Fe2F (space group P-3m1, trigonal), Fe/F site exchange, charge: 0 | ML-r²SCAN | formation energy of a pair of neighbouring anti-site defects: 2.14 eV
calcium hafnate (CaHfO3) (space group Imma, orthorhombic), Hf/O site exchange, charge: 0 | ML-r²SCAN | formation energy of a pair of neighbouring anti-site defects: 10.19 eV
DyMgNi4 (space group F-43m), Mg and Ni on each other's sites, charge: 0 | ML-r²SCAN | formation energy of a pair of neighbouring anti-site defects: 1.24 eV
W3Sm2Si4 (space group R3m, rhombohedral), Si/W site exchange, charge: 0 | ML-r²SCAN | formation energy of a pair of neighbouring anti-site defects: 2.69 eV
Hf2GaAsS2 (space group P-4m2, tetragonal), Hf/As site exchange, charge: 0 | ML-r²SCAN | formation energy of a pair of neighbouring anti-site defects: 4.17 eV
RhPt2Te6 (space group C2/m, monoclinic), Pt/Rh site exchange, charge: 0 | ML-r²SCAN | formation energy of a pair of neighbouring anti-site defects: 0.61 eV
Li6NI3 (space group I4/m, tetragonal), I/Li site exchange, charge: 0 | ML-r²SCAN | formation energy of a pair of neighbouring anti-site defects: 4.13 eV
niobium trialuminide (NbAl3) (space group I4/mmm, tetragonal), Al/Nb site exchange, charge: 0 | ML-r²SCAN | formation energy of a pair of neighbouring anti-site defects: 3.88 eV